# Output of a DFT surrogate for known or invented materials (not first-principles results)

ML-r2SCAN+rVV10 run on Mg2TaVZn4Sn2N10 [P21], (10-1) surface finished: surface energy = 1.66 J/m2